NbB₁₂ (Fm3̄m, No. 225) by ML-r2SCAN meta-GGA => electron-phonon resistivity at 300 K 23.3 μΩ·cm
VTi₂ (Pmmn, No. 59) by ML-r2SCAN meta-GGA => electron-phonon resistivity at 300 K 111 μΩ·cm
Pt₂ThMn₂ (R3̄m, No. 166) by ML-r2SCAN meta-GGA => electron-phonon resistivity at 300 K 38.6 μΩ·cm
Sc8Fe4Cu2AgPt5 (R3) by ML-r2SCAN meta-GGA => electron-phonon resistivity at 300 K 57 μΩ·cm
In6Be6P17 (I-43m) by ML-r2SCAN meta-GGA => electron-phonon resistivity at 300 K 96 μΩ·cm
Sc₅CSb₃ (P6₃/mcm, No. 193) by ML-r2SCAN meta-GGA => electron-phonon resistivity at 300 K 116 μΩ·cm
Ti6Mg (P-31m) by ML-r2SCAN meta-GGA => electron-phonon resistivity at 300 K 121 μΩ·cm
Zr₄YN₆ (Cmcm, No. 63) by ML-PBEsol + spin-orbit coupling => electron-phonon resistivity at 300 K 62 μΩ·cm
LuNiMg (P-62m) by ML-r2SCAN meta-GGA => electron-phonon resistivity at 300 K 32.4 μΩ·cm
Zr2PdZn6 (P-3m1) by ML-r2SCAN meta-GGA => electron-phonon resistivity at 300 K 51 μΩ·cm
Pr8YGa (P-3m1) by ML-DFT (PBEsol) => electron-phonon resistivity at 300 K 125 μΩ·cm
Sn₂Ni₂CuSb (C2/m, No. 12) by ML-r2SCAN meta-GGA => electron-phonon resistivity at 300 K 10.7 μΩ·cm
AuPt₈Ni₁₀Al (P4/mmm, No. 123) by ML-r2SCAN meta-GGA => electron-phonon resistivity at 300 K 8.2 μΩ·cm
Sr₂VB₂Au (I4/mmm, No. 139) by ML-r2SCAN meta-GGA => electron-phonon resistivity at 300 K 45.7 μΩ·cm
Mg₅Si (R3̄m, No. 166) by ML-DFT (PBEsol) => electron-phonon resistivity at 300 K 9.6 μΩ·cm
Co₇LaAsP (P2₁, No. 4) by ML-DFT (PBEsol) => electron-phonon resistivity at 300 K 105 μΩ·cm
La4CoCu2Sb2Au (Amm2) by ML-PBEsol + spin-orbit coupling => electron-phonon resistivity at 300 K 113 μΩ·cm
SrCa3CuIr (I-42d) by ML-DFT (PBEsol) => electron-phonon resistivity at 300 K 30.0 μΩ·cm
Ga₅CoPr (P4/mmm, No. 123) by ML-r2SCAN meta-GGA => electron-phonon resistivity at 300 K 16.3 μΩ·cm
Y₃C₂ (P3̄m1, No. 164) by ML-DFT (PBEsol) => electron-phonon resistivity at 300 K 43.1 μΩ·cm
Ti₅Zr₁₀Si₉ (I4/mcm, No. 140) by ML-PBEsol + spin-orbit coupling => electron-phonon resistivity at 300 K 117 μΩ·cm
Hf₃B₄ (Immm, No. 71) by ML-r2SCAN meta-GGA => electron-phonon resistivity at 300 K 13.8 μΩ·cm
Ta₅Po₄ (I4/m, No. 87) by ML-PBEsol + spin-orbit coupling => electron-phonon resistivity at 300 K 83 μΩ·cm
Au₃UPt (I4mm, No. 107) by ML-r2SCAN meta-GGA => electron-phonon resistivity at 300 K 39.2 μΩ·cm